ML-DFT-r2SCAN predicts that Nb2InC (niobium indium carbide) in Cmcm, no. 63 has a Debye temperature of 440 K.
ML-DFT-r2SCAN predicts that Al2GaNi2Ge3Ru in Pca2_1, no. 29 has an elastic stiffness constant C33 of 253 GPa.
ML-r2SCAN+U gives Mg5Mn3O8 in R-3m an energy advantage of parallel spin alignment over the best alternative arrangement of -43 meV per magnetic atom.
ML-r2SCAN shifted to the HSE06 gap with spin–orbit coupling gives K3LuI6 in C2, no. 5 a lowest photon energy with direct absorption coefficient α_dir ≥ 10 μm⁻¹ of 4.8 eV.
ML-r2SCAN+rVV10 shifted to the HSE06 gap gives K4Ac3NpS8 in R-3m a birefringence at a wavelength of 589 nm of 0.3.
ML-DFT-r2SCAN gives TlAl2As3 in Cmc2_1, no. 36 a vibrational free energy F_vib at T = 200 K of 11 meV/atom.
ML-DFT-r2SCAN predicts that a Vac_Pt× center in Pt3Ru in P6_3/mmc, no. 194 (Pt-rich) has a total moment difference (final − initial) of 0.0 μ_B.
ML-DFT-r2SCAN gives Y2Ga2Ge3 in C2/m, no. 12 an ε″ (interband, 1 eV) of 31.
ML-DFT-r2SCAN gives PdP2O6 in Pmna, no. 53 a DOS effective mass md* of the conduction band of 13 mₑ.
ML-r2SCAN with spin–orbit coupling gives Li3InLa2O6 in P3, no. 143 a valence-band spin-splitting strength αv of 0.102 eV Å.
ML-DFT-r2SCAN predicts that Pa3GaCu2Ag2S8 in P31m has a total magnetic moment per atom of 0.06 μB per atom.
ML-r2SCAN+U+rVV10 gives PbGeIn2I6 in R3, no. 146 a mh* (ab plane) of 1.1 mₑ.